Estimated by a model fitted to DFT

{"formula": "ScPd3(111) (Pm-3m) on a LaZn5(0001) (P6/mmm) substrate", "xc": "ML-r²SCAN+rVV10", "work of separation [J/m^2]": 3.4}
{"formula": "In4Se3(010) (Pnnm) on a BiSe2(100) (C2/m) substrate", "xc": "ML-r²SCAN+rVV10", "work of separation [J/m^2]": 0.56}
{"formula": "Pt(111) (Fm-3m) on a CuInS2(103) (I-42d) substrate", "xc": "ML-r²SCAN+rVV10", "remark": "this method failed a lab check: work of separation", "work of separation [J/m^2]": 2.35}
{"formula": "Ti2C(100) (Fd-3m) on a CdGeAs2(101) (I-42d) substrate", "xc": "ML-r²SCAN+rVV10", "remark": "this method failed a lab check: work of separation", "work of separation [J/m^2]": 2.08}
{"formula": "Fe(110) (Im-3m) on a ZnS(100) (F-43m) substrate", "xc": "ML-r²SCAN+rVV10", "remark": "this method failed a lab check: work of separation", "work of separation [J/m^2]": 2.08}
{"formula": "Ti2AlN(0001) (P6_3/mmc) on a Ti(10-11) (P6_3/mmc) substrate", "xc": "ML-r²SCAN+rVV10", "work of separation [J/m^2]": 4.6}
{"formula": "Ag(111)/corundum-type In2O3(01−12)", "xc": "ML-r²SCAN+rVV10", "remark": "this method failed a lab check: a work of adhesion's change between two substrates", "work of separation [J/m^2]": 1.3}
{"formula": "Mo3Si(100) (Pm-3n) on a V3Si(110) (Pm-3n) substrate", "xc": "ML-r²SCAN+rVV10", "work of separation [J/m^2]": 5.4}